| Crystal | Space group | Case | Method | Remark | Result |
|---|---|---|---|---|---|
| CaGaON | Pca21 | - | ML-HSE06 hybrid DFT | - | formation energy from the elements -1.58 eV/atom |
| niobium tin carbide | P6$_{3}$/mmc | - | ML-r2SCAN meta-GGA | - | average linear thermal expansivity at room temperature 7.5 ×10⁻⁶ K⁻¹ |
| AlGaLi$_{2}$O$_{4}$ | Pmn2$_{1}$ | - | ML-r2SCAN meta-GGA | - | ε$_{∞}$ 2.90 |
| ZrCa$_{2}$O$_{4}$ | I4$_{1}$/acd | migration of the O interstitial, path: the easiest | ML-r2SCAN+U on a learned potential's paths | - | migration energy ΔE$_{m}$ 1.01 eV |
| Si$_{6}$C | R-3 | - | ML-DFT (PBEsol) | - | room-temperature resistivity 36.0 μΩ cm |
| tin | C2/m | Pd at infinite dilution | ML-r2SCAN+rVV10 | - | heat of solution with respect to the pure elemental solute -0.31 eV |
| ZnSiAsP | Cc | interstitial H (H$_{\mathrm{i}}$), growth conditions giving the lowest defect formation energy | ML-r2SCAN with HSE06 band edges | further charges may be stable | formation energy with the Fermi level at midgap 1.80 eV |
| amorphous silicon zirconium oxynitride (Zr/(Si+Zr) = 0.08, N/(N+O) = 0.43) | - | - | ML-r2SCAN+rVV10 | a learned potential made the glass | ρ 2.90 g cm⁻³ |
| a-S$_{0.87}$As$_{0.08}$Si$_{0.05}$ | - | - | ML-r2SCAN+D3 | a learned potential made the glass | E$_{form}$ -0.07 eV/atom |
| amorphous Nb88Y8Ta4 oxide | - | - | ML-r2SCAN+rVV10 | a learned potential made the glass | ρ 4.41 g cm⁻³ |
| Fe$_{3}$Be$_{5}$Gd$_{2}$B$_{5}$O$_{20}$ | C2 | - | ML-r2SCAN+U | - | electron effective mass m* 34 m0 |
| RuAl(110) on Bi2O3(010) (bismite structure) | - | - | ML-r2SCAN+rVV10 with HSE06 band edges | - | barrier height Φ$_{Bn}$ 1.15 eV |